Estimated by a model fitted to DFT

We ran ML-r2SCAN+rVV10 on Im-3m Nb(110) on I4/mcm Hf2Si(211) and found that its work of separation is 4.36 J/m².
When a film of NiAl (110) (Pm-3m) on Pd<sub>3</sub>Te<sub>2</sub> (010) (Cmcm) is calculated with ML-r2SCAN+rVV10, the work of separation is 2.23 J/m².
We ran ML-r2SCAN+rVV10 on I4/mcm Zr2Si(101) on I4/mcm TlInTe2(110) (remark: this method failed a lab check: work of separation) and found that its work of separation is 1.82 J/m².
When P63/mcm Zr5Ge3(0001) on F-43m GaAs(111)A is calculated with ML-r2SCAN+rVV10 (remark: this method failed a lab check: work of separation), the work of separation is 2.53 J/m².